Estimated by a model fitted to DFT

formula & theory & remark & work of separation [J/m²] \\
\hline
C15 PrMg2(110) on fcc Cu(111) & estimated r2SCAN+rVV10 & - & 2.56 \\
Pt(001)–TaN-terminated Ta2N(−12−11) interface & estimated r2SCAN+rVV10 & this method has passed no lab check, and failed one on pairs that react & 5.37 \\
P4/mmm FePd(101) on Pmmn Cu3Sn(001) & estimated r2SCAN+rVV10 & - & 2.53 \\
tetragonal Hf3Te2(001) on WC-type ZrTe(11-20) & estimated r2SCAN+rVV10 & - & 0.49 \\